Machine-learning estimates for real and hypothetical materials (not calculations)

a Ti0.9Mg0.1O1.9 gate dielectric on GaN was studied in ML-r2SCAN with hybrid band edges (remark: a learned potential made the glass; this method failed a lab check), where its conduction band offset (CBO, Ti0.9Mg0.1O1.9 minus GaN) equals 0.7 eV. Within ML-r2SCAN with hybrid band edges, amorphous La0.8Sc0.2O1.09N0.27 on monolayer MoS2 (remark: a learned potential made the glass; this method failed a lab check) is found to have a conduction band offset (CBO, La0.8Sc0.2O1.09N0.27 minus MoS2) of 2.7 eV. Within ML-r2SCAN with hybrid band edges, a La0.6P0.4O2.2 gate dielectric on InP (remark: a learned potential made the glass; this method failed a lab check) is found to have a conduction band offset (CBO, La0.6P0.4O2.2 minus InP) of 3.7 eV. a TiO2 gate dielectric on GaSb was studied in ML-r2SCAN with hybrid band edges (remark: a learned potential made the glass; this method failed a lab check), where its conduction band offset (CBO, TiO2 minus GaSb) equals 0.7 eV. a Pr0.9Sc0.1O1.5 gate dielectric on Si was studied in ML-r2SCAN with hybrid band edges (remark: a learned potential made the glass; this method failed a lab check; 4f levels left out), where its conduction band offset (CBO, Pr0.9Sc0.1O1.5 minus Si) equals 1.7 eV. Within ML-r2SCAN with hybrid band edges, a SiZnO3 gate dielectric on 4H-SiC (remark: a learned potential made the glass; this method failed a lab check) is found to have a conduction band offset (CBO, SiZnO3 minus 4H-SiC) of 0.5 eV. a Ga0.9Hf0.1O1.13N0.28 gate dielectric on 4H-SiC was studied in ML-r2SCAN with hybrid band edges (remark: a learned potential made the glass; this method failed a lab check), where its conduction band offset (CBO, Ga0.9Hf0.1O1.13N0.28 minus 4H-SiC) equals -0.9 eV. a Zr0.8Lu0.2O2 gate dielectric on Si was studied in ML-r2SCAN with hybrid band edges (remark: a learned potential made the glass; this method failed a lab check), where its conduction band offset (CBO, Zr0.8Lu0.2O2 minus Si) equals 1.2 eV. a Mg0.6Be0.4O gate dielectric on Si was studied in ML-r2SCAN with hybrid band edges (remark: a learned potential made the glass; this method failed a lab check), where its conduction band offset (CBO, Mg0.6Be0.4O1 minus Si) equals 1.9 eV. a Sc0.8Pr0.2O1.5 gate dielectric on SiGe3 was studied in ML-r2SCAN with hybrid band edges (remark: a learned potential made the glass; this method failed a lab check; 4f levels left out), where its conduction band offset (CBO, Sc0.8Pr0.2O1.5 minus SiGe3) equals 2.4 eV. Within ML-r2SCAN with hybrid band edges, a Nb0.8Si0.2Se0.97N0.42 gate dielectric on GaN (remark: a learned potential made the glass; this method failed a lab check) is found to have a conduction band offset (CBO, Nb0.8Si0.2Se0.97N0.42 minus GaN) of 0.7 eV. an Al0.6Si0.4O1.7 gate dielectric on GaN was studied in ML-r2SCAN with hybrid band edges (remark: a learned potential made the glass; this method failed a lab check), where its conduction band offset (CBO, Al0.6Si0.4O1.7 minus GaN) equals 3.5 eV. Within ML-r2SCAN with hybrid band edges, amorphous La0.8Y0.2O1.09N0.27 on GaAs (remark: a learned potential made the glass; this method failed a lab check) is found to have a conduction band offset (CBO, La0.8Y0.2O1.09N0.27 minus GaAs) of 1.2 eV. Within ML-r2SCAN with hybrid band edges, amorphous Si0.8Hf0.2O1.71N0.19 on GaN (remark: a learned potential made the glass; this method failed a lab check) is found to have a conduction band offset (CBO, Si0.8Hf0.2O1.71N0.19 minus GaN) of 3.4 eV. Within ML-r2SCAN with hybrid band edges, a Nd0.6Ta0.4O1.9 gate dielectric on Si (remark: a learned potential made the glass; this method failed a lab check; 4f levels left out) is found to have a conduction band offset (CBO, Nd0.6Ta0.4O1.9 minus Si) of 1.5 eV. amorphous Nd0.5Mg0.5O1.5Al0.17 on GaN was studied in ML-r2SCAN with hybrid band edges (remark: a learned potential made the glass; this method failed a lab check; 4f levels left out), where its conduction band offset (CBO, Nd0.5Mg0.5O1.5Al0.17 minus GaN) equals 1.5 eV.